gadolinium on an InGaAs2(110) substrate; ML-r2SCAN meta-GGA; γ_int: -3.6 J m-2
La5BiPtSn5O21 (P-3m1); ML-r2SCAN meta-GGA; G: 82 GPa
BaCrThN4 (P21/m), (001) surface; ML-r2SCAN meta-GGA; surface energy γ: 0.6 J m-2
PtIn2 on a β-Ga2O3(001) substrate; ML-r2SCAN with HSE06 band edges (remark: this method failed a lab check); φ_Bn: 1.0 eV
β-Al0.25In0.25Ga1.5O3/β-Ga1.75In0.25O3 grown on β-Al1.25Ga0.75O3(010); an ML model of a dielectric-dependent hybrid+SOC (remark: this method failed a lab check); VBO (first layer relative to the second layer): 0.1 eV
zinc silicate phase II, Rh_Si; an ML model of the study of a defect (r2SCAN, against HSE06's band edges) (remark: further charges may be stable); energy of formation of the defect with the Fermi energy at the gap centre, in the growth limit that favours it: 3.1 eV
Pm-3m VTc(111) on Cmcm Ta3N5(110); ML-r2SCAN+rVV10 with HSE06 band edges (remark: this method failed a lab check); φ_Bn: 0.3 eV
film of nickel monoaluminide (110) on boron nitride (0001) (layered boron nitride type); ML-r2SCAN+rVV10 with HSE06 band edges; φ_Bn: 3.7 eV
BaSrY (Imm2); ML-r2SCAN meta-GGA; incompressibility: 14 GPa
SrLi2PdSe3 (P2/c), (111) surface, from the bulk band edges; ML-HSE06 hybrid DFT; ionization energy: 5.3 eV
monoclinic Ni5Pd5Pt2 (C2/m, #12); ML-r2SCAN meta-GGA; incompressibility: 196 GPa
amorphous tantalum strontium calcium oxynitride (Sr/(Ta+Sr+Ca) = 0.24, Ca/(Ta+Sr+Ca) = 0.06, N/(N+O) = 0.12); ML-r2SCAN meta-GGA (remark: a learned potential made the glass); DC dielectric constant: 17
TiGa3 on an aluminum arsenide (001) substrate; ML-r2SCAN meta-GGA; γ_int: 1.1 J m-2
Ag0.5K0.5NbO3/calcium hafnate grown on KTaO3(001); an ML model of a dielectric-dependent hybrid+SOC (remark: this method failed a lab check); CBO (second layer relative to the first layer): 3.3 eV
triclinic KSbS2 (P1, #1); ML-r2SCAN meta-GGA; G: 7 GPa
triclinic Sr3Ti2C6N2 (P1, #1); ML-r2SCAN meta-GGA; hole effective mass m_h*: 0.8 m0